Surrogate-model predictions

ML-estimated HSE06 run on ferroelectric orthorhombic HfO2, Li substituting for Hf and one Al atom in place of a host Hf atom side by side (remark: shallow levels aren't counted) finished: transition level above valence band (-2/-4) = 2.14 eV
ML-predicted HSE06 run on sapphire (Al2O3), nearest-neighbour configuration of the N_O substitutional defect and Ga occupying one Al site (remark: shallow levels aren't counted) finished: E(+1/0) − E_VBM = 1.34 eV
ML-predicted HSE06 run on zinc-blende InP, complex of As substituting for In and N replacing a P atom (remark: shallow levels aren't counted) finished: transition level above valence band (+1/0) = 0.57 eV
estimated HSE06 run on wurtzite AlN (P63mc), interstitial beryllium beside substitutional scandium on the aluminum sublattice (remark: shallow levels aren't counted) finished: ε(+2/0) − E_V = 3.75 eV
estimated HSE06 run on c-In2O3, Be substituting for In paired with Cr at an interstitial site at nearest-neighbour distance (remark: shallow levels aren't counted) finished: +2/+1 ionization level above the VBM = 1.86 eV
estimated HSE06 run on silicon, nearest-neighbor pair of Se on the Si site and substitutional Mn on the Si sublattice (remark: shallow levels aren't counted) finished: energy of the +1/0 transition above the valence band top = 1.02 eV
estimated HSE06 run on C (Fd-3m), first-neighbour pair formed by the Al-on-C substitution and Sc on the C sublattice (remark: shallow levels aren't counted) finished: thermodynamic 0/-1 level above the valence band = 3.66 eV